Estimates for ideal, clean interfaces

Formula	Functional	Work of separation [J/m^2]
Pt2Ge (10-10) on a Ta (100) substrate	surrogate r²SCAN+rVV10	5.24
Be (0001) on a FeAl3Si2 (001) substrate	surrogate r²SCAN+rVV10	2.32